Surrogate-model predictions

Compound & Space group & System & Functional & Result \\
\hline
A-type La2O3 & - & C on La's site next to interstitial Fe & ML-predicted HSE06 & pair binding energy (C_La(+1) + Fe_i(+1) → C_La–Fe_i(+2)) 1.05 eV \\
4H-SiC & P63mc & F occupying one C site and O substituting for C on neighbouring sites & estimated HSE06 & binding energy (positive if they attract) (F_C(-1) + O_C(0) → F_C–O_C(-1)) 1.72 eV \\
diamond cubic Si & Fd-3m & complex of substitutional Sb on the Si site and a single Se atom replacing Si at nearest-neighbour separation & estimated HSE06 & binding energy with pair and constituents neutral 0.78 eV \\
2H-MoS2 & - & one F atom in place of a host S atom and the N interstitial side by side & surrogate HSE06 & binding energy (positive if they attract) (between neutral defects) 1.32 eV \\